Learned estimates of DFT results (not calculations)

[ML-r2SCAN] amorphous Fe88Mg12 oxide (remark: a learned potential made the glass): estimated E_gap (incl. tail states) = 2.69 eV
[ML-HSE06] amorphous Si80Ta20 oxynitride with 11% N (remark: a learned potential made the glass): estimated E_gap (incl. tail states) = 3.93 eV
[ML-r2SCAN] amorphous Ta20.9Sr6.7Si4.5O67.9 (remark: a learned potential made the glass): estimated E_gap (incl. tail states) = 3.81 eV
[ML-r2SCAN] amorphous As94Y6 oxynitride with 26% N (remark: a learned potential made the glass): estimated E_gap (incl. tail states) = 2.52 eV
[ML-r2SCAN] amorphous Si–La–O–N (21.1 at.% Si, 19.5 at.% La, 35.7 at.% O and 23.8 at.% N) (remark: a learned potential made the glass): estimated E_gap (incl. tail states) = 3.07 eV
[ML-HSE06] amorphous Al16Ta11.9Si6.1O66 (remark: a learned potential made the glass): estimated E_gap (incl. tail states) = 4.94 eV
[ML-HSE06] amorphous La–Si–Mg–Sc–O–N (17.7 at.% La, 12.2 at.% Si, 9.3 at.% Mg, 2.9 at.% Sc, 44.6 at.% O and 13.3 at.% N) (remark: a learned potential made the glass): estimated E_gap (incl. tail states) = 3.96 eV
[ML-r2SCAN] amorphous Si29.4Al4.8O65.9 (remark: a learned potential made the glass): estimated E_gap (incl. tail states) = 5.09 eV
[ML-r2SCAN] amorphous Si72Cu24Sr4 oxynitride with 37% N (remark: a learned potential made the glass): estimated E_gap (incl. tail states) = 2.48 eV
[ML-r2SCAN+D3] amorphous AsSeS (atomic ratio As:Se:S = 17:62:21) (remark: a learned potential made the glass): estimated energy gap excluding band tails = 1.73 eV
[ML-HSE06] amorphous Mg32.2Ge11.9O55.9 (remark: a learned potential made the glass): estimated E_gap (incl. tail states) = 4.49 eV
[ML-r2SCAN] amorphous Si–Al–O–N (29.4 at.% Si, 7.4 at.% Al, 50 at.% O and 13.3 at.% N) (remark: a learned potential made the glass): estimated E_gap (incl. tail states) = 4.03 eV
[ML-HSE06] amorphous Si–Al–Y–Nb–O–N (24.14 at.% Si, 9.58 at.% Al, 3.83 at.% Y, 0.77 at.% Nb, 44.41 at.% O and 17.27 at.% N) (remark: a learned potential made the glass): estimated E_gap (incl. tail states) = 4.27 eV
[ML-r2SCAN] amorphous Si49Y28Mg23 oxide (remark: a learned potential made the glass): estimated E_gap (incl. tail states) = 4.56 eV
[ML-r2SCAN] amorphous Si19.5La13.6Mg3.7O63.2 (remark: a learned potential made the glass): estimated E_gap (incl. tail states) = 4.54 eV
[ML-HSE06] amorphous GeSiTe (atomic ratio Ge:Si:Te = 14:16:70) (remark: a learned potential made the glass): estimated energy gap excluding band tails = 1.43 eV
[ML-r2SCAN] amorphous Mg18.7Y17.4Si6.4O57.5 (remark: a learned potential made the glass): estimated E_gap (incl. tail states) = 4.04 eV
[ML-HSE06] amorphous Mg–Si–O–N (25.4 at.% Mg, 18.4 at.% Si, 43.8 at.% O and 12.3 at.% N) (remark: a learned potential made the glass): estimated E_gap (incl. tail states) = 4.17 eV
[ML-r2SCAN+D3] amorphous As36Ge12Sb8Te30Se14 (remark: a learned potential made the glass): estimated energy gap excluding band tails = 1.17 eV
[ML-r2SCAN] amorphous Si39La33Ta23Ti5 oxide (remark: a learned potential made the glass): estimated E_gap (incl. tail states) = 3.83 eV
[ML-HSE06] a-SiLaTiOx (Si:La:Ti = 79:11:10) (remark: a learned potential made the glass): estimated E_gap (incl. tail states) = 5.03 eV
[ML-r2SCAN] amorphous Si24.9La6Sc4.2O65 (remark: a learned potential made the glass): estimated E_gap (incl. tail states) = 4.46 eV
[ML-HSE06] amorphous Al19.5Si12.7La5.2O62.5 (remark: a learned potential made the glass): estimated E_gap (incl. tail states) = 5.55 eV
[ML-HSE06] amorphous Si49Al35La16 oxynitride with 21% N (remark: a learned potential made the glass): estimated E_gap (incl. tail states) = 4.50 eV
[ML-HSE06] amorphous Ge15Si16As20S41Se8 (remark: a learned potential made the glass): estimated energy gap excluding band tails = 2.47 eV
[ML-r2SCAN] amorphous Si–Ta–Y–O–N (29.98 at.% Si, 4.59 at.% Ta, 0.71 at.% Y, 49.19 at.% O and 15.53 at.% N) (remark: a learned potential made the glass): estimated E_gap (incl. tail states) = 2.62 eV
[ML-r2SCAN+D3] amorphous GaSiTeSe (atomic ratio Ga:Si:Te:Se = 7:20:65:8) (remark: a learned potential made the glass): estimated energy gap excluding band tails = 1.20 eV
[ML-HSE06] amorphous GeSiSeS (atomic ratio Ge:Si:Se:S = 6:26:26:42) (remark: a learned potential made the glass): estimated energy gap excluding band tails = 3.16 eV
[ML-HSE06] amorphous Ge41As8Si14Se29S8 (remark: a learned potential made the glass): estimated energy gap excluding band tails = 1.75 eV
[ML-r2SCAN+D3] amorphous Si34Ga11Se55 (remark: a learned potential made the glass): estimated energy gap excluding band tails = 2.00 eV
[ML-r2SCAN] amorphous Si82La18 oxynitride with 8% N (remark: a learned potential made the glass): estimated E_gap (incl. tail states) = 3.84 eV
[ML-HSE06] amorphous Al18.4Ga18.4Sr4.1O59.2 (remark: a learned potential made the glass): estimated E_gap (incl. tail states) = 4.60 eV